Estimates, from a fitted model

Columns: ML-estimated fundamental band gap [eV]; ML-estimated linear thermal expansion coefficient [10⁻⁶/K]; ML-estimated characteristic Debye temperature [K]; ML-estimated bulk modulus [gigapascals]
Sn12Ge17B8O58: 3.59 9.1 360 60
Ba₀.₈Ca₁.₂AsClO₄: 5.17 15.3 340 59
InAsSe₄: 1.80 12.7 163 21.1
Cr₀.₀₃Ni₀.₉₇Br₂: 2.70 23.2 164 19.7
Zn₀.₈₅Fe₀.₁₅S: 2.75 7.8 329 72
Cu3P6W2O24: 2.74 10.0 396 53
Li₂ZnSiS₄: 3.96 10.7 373 51
Ag₀.₉₅Cu₀.₀₅InSiS₄: 2.78 8.0 242 41.4
Sr₀.₉₈Ca₀.₀₂Se: 3.91 14.9 260 47.0
NaAlSnS₄: 2.88 15.7 224 22.3
Rb₆LiSe₂AsS₃: 2.30 31.2 165 17.9
Cr₄GaO₈: 3.17 7.1 636 217
Cs₂Cd₃Se₄: 2.66 20.7 148 22.7
HfS₁.₀₂Se₀.₉₈: 1.51 12.3 210 37.5
OSeSn: 1.49 10.3 249 55
PtBr₂: 1.87 24.2 123 18.6
Ba2Fe2Ag2SnSe7: 1.08 13.0 188 38.0
InRe₀.₄Sb₁.₆Se₄Br: 1.25 17.4 167 29.6
In₀.₀₂Ga₀.₉₈Se: 2.07 9.6 208 32.2
La₀.₉Al₀.₁H₃: 2.25 15.5 397 63
Al₀.₅₉In₀.₄₁As (space group F4̄3m): 1.75 5.1 311 70
HBrO3: 5.10 46.3 247 17.3
K₂Sr₃(P₂O₇)₂: 6.96 18.6 390 52
RbSnBr₁.₉F₀.₁Cl: 2.57 29.7 139 15.1
SrSbCuS3: 1.78 14.6 252 41.9
Gd0.8Tb0.2ScS3: 1.97 11.4 320 84
InP₀.₁Sb₀.₉: 0.20 5.4 210 49.8
Pb0.9Ba0.1TiO3: 3.61 6.5 319 78
Nb₇Co₃O₁₉: 2.29 8.2 492 171
Ag₃SBr₀.₆₇I₀.₃₃: 1.03 21.7 141 44.7
ErAl₃Bi₄O₁₂: 3.52 6.3 359 106
Ag₃BiCe₂S₆: 1.24 14.4 222 59